Values estimated by a neural network for real and hypothetical materials (not simulated directly)

When Sr6La2AgC8Br3 in Pmmn, orthorhombic is calculated with ML-r2SCAN meta-GGA, the predicted VBM–CBM gap is 0.00 eV.

We ran ML-r²SCAN with HSE06 band edges on a native Sb interstitial in ScSbO4 in Pbcn, orthorhombic (under the most favorable growth conditions for the defect) (remark: further charges may be stable) and found that its formation energy with the Fermi level at midgap is 2.36 eV.

When Ti3SnO8 in P2 is calculated with ML-r²SCAN+U, the bulk modulus B_0 is 213 GPa.

When sodium oxide (Na2O) in Fm-3m, cubic (temperature: 300) is calculated with ML-r2SCAN meta-GGA, the directionally averaged lattice thermal conductivity κ_l at 300 K for a monoisotopic composition (Peierls–Boltzmann equation, r2SCAN) is 10.2 W/m·K.

We ran ML-r2SCAN meta-GGA on BaCa7MnTi7O24 in R3m and found that its predicted VBM–CBM gap is 2.20 eV.

When Ti4AlC3 in P63/mmc, hexagonal is calculated with ML-r2SCAN meta-GGA, the Drude plasma energy ħΩ_p is 2.93 eV.

We ran ML-r²SCAN with HSE06's shift on a-Se0.47Te0.35Ge0.18 (remark: a learned potential made the glass; this method failed a lab check) and found that its predicted optical band gap E_g from the Tauc plot is 1.06 eV.

We ran ML-r2SCAN meta-GGA on an amorphous SiO2/HfO2 gate stack with 75% Na–25% Tl oxide dipole layer (remark: a learned potential made the glass; this method failed a lab check; the HfO2 is largely crystalline) and found that its gate threshold voltage shift is -1.525 V.